Estimated by a model fitted to DFT

{"formula": "B2 YAg(110)/zircon-type CaCrO4(110) junction", "xc": "estimated r2SCAN+rVV10", "remark": "this method failed a lab check: work of separation", "ideal work of separation [J/m2]": 2.16}
{"formula": "cubic CoSi(110)/pyrite-type PdAs2(100) junction", "xc": "estimated r2SCAN+rVV10", "ideal work of separation [J/m2]": 1.96}